According to ML-r2SCAN, ZrSc2O3 [Immm] has a ν of 0.270.
According to ML-r²SCAN+U, PbVF4 [Cmcm] has a ν of 0.352.
According to ML-r2SCAN, La3Ho21Fe14Co2Ge35 [C2] has a ν of 0.247.
At the ML-r2SCAN level, LaGaIn5 [P4/mmm] shows a ν of 0.344.
According to ML-r²SCAN+rVV10, La2BiMn [R-3m] has a ν of 0.279.
According to ML-r2SCAN, SiCuAu [I4mm] has a ν of 0.397.
According to ML-r2SCAN, SrMgIn6 [P-1] has a ν of 0.369.
According to ML-r2SCAN, ScNiBRu [P4/nmm] has a ν of 0.282.
According to ML-r2SCAN, La2Ti9Co28Si16Ge6 [P-6c2] has a ν of 0.252.
According to ML-r2SCAN, Mg2Nb15CrPdRu [P4/mmm] has a ν of 0.346.
At the ML-r2SCAN level, MoGe3Zn2 [P4/mmm] shows a ν of 0.297.
At the ML-r2SCAN level, BaWSeO5F2 [P21/c] shows a ν of 0.287.
According to ML-r2SCAN, RhPd2Ir3 [P4/mmm] has a ν of 0.294.
At the ML-r2SCAN level, Y3Sn6N11 [P4bm] shows a ν of 0.300.
At the ML-r2SCAN level, Y2CoPdGa [Imm2] shows a ν of 0.338.
According to ML-r2SCAN, Y2Pd3RuSn4 [Pm] has a ν of 0.366.